These calculated values have been blurred a little, so none is exact.

System: Be<sub>i</sub> migration in α-quartz germanium oxide (+2 charge state); functional: approximate HSE06; energy barrier for migration along [0 0 1]: 0.41 eV.
Approximate r2SCAN puts the energy barrier for migration along [0 1 0] for V<sub>O</sub>-mediated N<sub>O</sub> diffusion in θ-aluminium oxide (+1 charge state) at 3.03 eV.
Turning to Ga<sub>i</sub> migration in wurtzite aluminum nitride (+3 charge state), the approximate HSE06 migration energy barrier E<sub>m</sub> parallel to the (0 0 1) plane amounts to about 1.40 eV.
The approximate r2SCAN result for the migration energy (E<sub>m</sub>) for three-dimensional transport of Mn<sub>i</sub> migration in anatase titania (+3 charge state, unpaired electrons: 4) is 1.30 eV.
For F<sub>i</sub> migration in tetragonal strontium titanium oxide (+1 charge state) (remark: r2SCAN's barrier changed by +0.56 eV from the smaller supercell to the larger, so it may not be converged in the cell's size; At the highest saddle the closed shell isn't the lowest electronic state), the migration energy (E<sub>m</sub>) for three-dimensional transport expected from approximate HSE06 is about 2.6 eV.
Result for Be migration by the vacancy mechanism in BN (F-43m, zinc-blende, on B's site, paired with a vacancy of B, charge -4) (remark: The guest and the vacancy have formal charges of one sign, so they may repel, and be kept together only by the definition), approximate HSE06 level, migration energy (E<sub>m</sub>) for three-dimensional transport: about 3.31 eV.
The approximate r2SCAN data give the migration energy (E<sub>m</sub>) for three-dimensional transport for Al migration by the interstitial mechanism in GaSb (F-43m, zinc-blende, charge +1) as 2.04 eV.
This section concerns Be migration by the interstitial mechanism in HfO2 (Pca21, polar orthorhombic, charge +2), whose energy barrier for migration along [0 0 1] in approximate HSE06 is 0.67 eV.
Evaluating the migration energy (E<sub>m</sub>) for three-dimensional transport for Br<sub>i</sub> migration in garnet Y<sub>3</sub>Al<sub>5</sub>O<sub>12</sub> (+1 charge state) with approximate r2SCAN gives 1.08 eV.
Based on approximate HSE06, the energy barrier for migration along [0 0 1] for Ca<sub>i</sub> migration in rutile germanium oxide (+2 charge state) is estimated at 0.11 eV.
The table lists the approximate HSE06 migration energy barrier E<sub>m</sub> parallel to the (0 0 1) plane for B<sub>i</sub> migration in ordered zincblende In<sub>0.5</sub>Ga<sub>0.5</sub>As (+1 charge state) as about 1.02 eV.
